| Compound | Symmetry | Case | Functional | Percentage of the inverse lifetime of heat-carrying phonons due to four-phonon collisions |
|---|---|---|---|---|
| monoclinic LuBiS3 | P2_1/m | at 300 K | ML-r2SCAN+rVV10 | 6.7 |
| Li6Sn5Se3S8 | R-3m | at 300 K | ML-r²SCAN | 12.2 |
| orthorhombic Sr2MgN2 | Cmc2_1 | at 300 K | ML-r2SCAN+rVV10 | 5.06 |
| orthorhombic CdSnPAs | I2_12_12_1 | at 300 K | ML-r2SCAN+rVV10 | 18.6 |
| cubic (H3O)2InFrF6 | Pa-3 | at 300 K | ML-r²SCAN | 16.3 |
| cubic Li7AsO2 | Fd-3m | at 300 K | ML-r²SCAN | 15.3 |
| orthorhombic SrSnOSe | Pnma | at 300 K | ML-r2SCAN+rVV10 | 9.8 |
| cubic Ba2Ge | Fm-3m | at 300 K | ML-r²SCAN | 10.8 |
| monoclinic Si2S3 | C2 | at 300 K | ML-r2SCAN+rVV10 | 12.4 |
| orthorhombic CuAlS2 | Pmc2_1 | at 300 K | ML-r2SCAN+rVV10 | 14.9 |
| tetragonal GaTiTaO6 | P4_2nm | at 300 K | ML-r²SCAN | 8.5 |
| Cd2SnSiAs4 | I-4 | at 300 K | ML-r2SCAN+rVV10 | 15.8 |